ML estimates (not first-principles results).

- W(110) on ZrO2-ended BaZrO3(001) (cubic perovskite structure): ML-r²SCAN+rVV10 (remark: this method failed a lab check) W_sep 1.68 J/m2
- Au(001) coating on rutile-structured ZnF2(100): ML-r²SCAN+rVV10 (remark: this method failed a lab check) W_sep 0.39 J/m2
- Sc(0001) coating on ZrO2(−111) (baddeleyite type): ML-r²SCAN+rVV10 (remark: this method failed a lab check) W_sep 2.42 J/m2
- CuPd(110) coating on GeO2(100) (rutile type): ML-r²SCAN+rVV10 (remark: this method failed a lab check) W_sep 0.74 J/m2
- Nb(110) coating on TiAl-ended antiperovskite-structured Ti3AlC(111): ML-r²SCAN+rVV10 (remark: this method failed a lab check) W_sep 4.67 J/m2
- Au(111) coating on Ti-ended orthorhombic perovskite-structured CaTiO3(010): ML-r²SCAN+rVV10 (remark: this method failed a lab check) W_sep 0.81 J/m2
- Cu(001) on B-ended ReB2(0001) (rhenium diboride structure): ML-r²SCAN+rVV10 (remark: this method failed a lab check) W_sep 2.84 J/m2
- Pb(111) coating on Ta-ended ε-Fe2N-structured Ta2N(10−11): ML-r²SCAN+rVV10 (remark: this method failed a lab check) W_sep 2.72 J/m2
- AgMg(110) on Ta-ended Ta2N(0001) (ε-Fe2N structure): ML-r²SCAN+rVV10 (remark: this method failed a lab check) W_sep 3.26 J/m2
- AgMg(110) coating on thortveitite-structured Y2Si2O7(111): ML-r²SCAN+rVV10 (remark: this method failed a lab check) W_sep 0.89 J/m2
- Al(001) on YAlO3(001) (orthorhombic perovskite structure): ML-r²SCAN+rVV10 (remark: this method failed a lab check) W_sep 1.37 J/m2
- Rh(111) coating on tungsten carbide-structured MoC(10−10): ML-r²SCAN+rVV10 (remark: this method failed a lab check) W_sep 5.22 J/m2
- Ta(110) on MgWO4(−111) (wolframite structure): ML-r²SCAN+rVV10 (remark: this method failed a lab check) W_sep 2.23 J/m2
- Pt(001) on LiGaO2(100) (β-NaFeO2 structure): ML-r²SCAN+rVV10 (remark: this method failed a lab check) W_sep 2.01 J/m2
- Al(111) coating on scheelite-structured CaWO4(001): ML-r²SCAN+rVV10 (remark: this method failed a lab check) W_sep 0.57 J/m2
- Na(110) coating on rutile-structured MgF2(110): ML-r²SCAN+rVV10 (remark: this method failed a lab check) W_sep 0.48 J/m2